Estimated by a model fitted to DFT

Task: estimate the ML-estimated r²SCAN+rVV10 result for Cmc21 Rb2S3(010) on Pa-3 SrN2O6(100).
Answer: work per unit area to separate the interface into two free surfaces 0.5 J/m²